Estimates, from a fitted model

# ML-estimated band gap [electron-volts]; ML-estimated Debye temperature Θ_D [K]; ML-estimated rigidity modulus [GPa]
Ge0.1Pb0.91Se0.9O0.09, 0.38 167 24
InSe0.95S0.05, 1.31 174 15
CaCu3Sn3.6Sr0.4O12, 2.35 548 90
Ga2 Hg1 Te4, 1.30 178 18
potassium calcium phosphide (KCaP), 1.69 299 16
CdGa4S7, 3.42 281 23
copper scandium gallium sulfide (CuSc0.94Ga0.06S2), 1.89 346 37
Ca0.995Sm0.005H0.2F1.8, 9.96 494 40
SmKTe2 (R-3m), 2.19 182 18
Na2In2.4AgAs0.6Se6, 1.77 183 13
erbium vanadium aluminum oxide (ErV2AlO8), 3.28 487 58
Nd1 O2 S1 Ta1 (Imma, #74), 1.41 344 70
Ba1 Cu2 Dy1 S5 Y1, 2.02 290 34
zinc beryllium telluride (Zn0.66Be0.34Te) (F-43m, #216), 2.75 251 28
Cu1 Na1 S6 Sb3, 1.28 228 16
NaIn0.23Ga0.77SnS4, 2.72 211 11
Ag1.88K0.12CrO4, 1.75 234 15
zinc cadmium gallium oxide (Zn0.5Cd0.5Ga2O4), 3.81 473 65
bismuth dysprosium vanadium oxide (Bi0.89Dy0.11VO4), 2.66 316 36
cesium copper cerium chloride (Cs4CuCe2Cl12), 3.10 158 8
Au1 H4 In2 N3 O2, 2.45 275 22
Zn0.61Hg0.39Te, 0.89 179 19
Cu2.73Zn0.27SbS4, 1.09 289 26
Tl4.34Fe0.66TeO6, 1.97 182 19